Surrogate-model predictions

crystal, theory, remark, work of separation [J/m²]
P63/mmc Ru(10-10) on I41/amd WB(001), ML-predicted r2SCAN+rVV10, -, 5.3
cubic Co2MnSi (110) deposited on mullite-type Bi2Al4O9 (100), ML-predicted r2SCAN+rVV10, this method failed a lab check: work of separation, 0.7
L10 MnPt (110) deposited on cubic Si (110), ML-predicted r2SCAN+rVV10, this method failed a lab check: work of separation, 3.2
P6/mmm ZrB2(10-11) on I4/m Hf5Te4(100), ML-predicted r2SCAN+rVV10, -, 1.4
tetragonal ZrS (001) deposited on hexagonal Re (0001), ML-predicted r2SCAN+rVV10, -, 2.2
hexagonal WN (10-10) deposited on orthorhombic VB (010), ML-predicted r2SCAN+rVV10, -, 5.2
rhombohedral KPrS2 (10-14) deposited on brownmillerite Ba2In2O5 (100), ML-predicted r2SCAN+rVV10, -, 1.1
D03 LaMg3 (110) deposited on orthorhombic VB (010), ML-predicted r2SCAN+rVV10, -, 2.9
WC-type MoP (10-11) deposited on fluorite-type NiSi2 (110), ML-predicted r2SCAN+rVV10, -, 2.9
rhombohedral NiS (11-20) deposited on orthorhombic TiGe2 (111), ML-predicted r2SCAN+rVV10, -, 1.5
Fm-3m Au(110) on Fm-3m Li2Se(110), ML-predicted r2SCAN+rVV10, this method failed a lab check: work of separation, 1.1
P4/mmm TaRu(110) on P6222 NbGe2(0001), ML-predicted r2SCAN+rVV10, -, 4.1